Estimates, from a fitted model

ML-estimated band gap [eV]:
Cs19Zn4Cd7H19Se19N4 = 2.50
Ho0.8Lu0.2VO4 = 3.71
Co3NaSn2O6 [C2/c] = 1.68
KNb0.9Ta0.1O3 = 3.21
Er2Tl2Fe2Ag2Te7 = 0.57
Zn0.03Mg0.97Al2S4 = 4.25
Sr1.9Ca0.1IrO4 = 0.43
In4Ag5AsH2O12 = 2.53
KLaHgSe3 = 2.41
In0.01Ga0.99N = 3.23
P2Pb2Se5 = 1.55
BaMnN2 = 0.67
Ho2.3Y0.7Ga5O12 = 4.95
BiInS = 0.71
Zn5InAlS8 = 3.26
BiOCl0.73I0.27 = 2.21
F0.2As7.8S8.1 = 2.32
K2Ag2SiO4 = 2.95
Li2CoFe0.1Ni0.9O4 = 0.95
Cu2FeSnO4 = 1.60
BaFeSO = 1.20
GeO1.96S0.04 = 4.67
HgIn0.1Ga1.9S4 = 2.85
Gd4GeTe4 [C2/m] = 0.41